Calculated results with some random noise added

Task: estimate the approximate HSE06 result for the Ba_Hf-Ta_Hf pair in monoclinic HfO2 in P21/c (remark: the host may rearrange around Ba_Hf–Ta_Hf(+2); a lower state of Ba_Hf–Ta_Hf(+2) may be missing; the host may rearrange around Ba_Hf–Ta_Hf(+1)).
Answer: location of ε(+2/+1) above the valence band edge 0.94 eV